{"compound": "amorphous Fe55Ta23Si22", "method": "ML-r2SCAN meta-GGA", "remark": "a learned potential made the glass", "formation energy per atom (E_form) [eV per atom]": -0.08}
{"compound": "amorphous Co75Ni19Hf6", "method": "ML-r2SCAN meta-GGA", "remark": "a learned potential made the glass; the modulus is about 15% above a fully relaxed glass's", "elastic modulus [GPa]": 152}
{"compound": "Ia-3 Y2O3(110) covered by P6/mmm TaB2(10-11)", "method": "ML-r2SCAN+rVV10", "remark": "this method failed a lab check", "work of separation (WoS) [J m⁻²]": 1.36}
{"compound": "AcCr(BO3)2", "space_group": "R-3", "system": "(10-14) surface", "method": "ML-r2SCAN meta-GGA", "ionization potential [eV]": 5.21}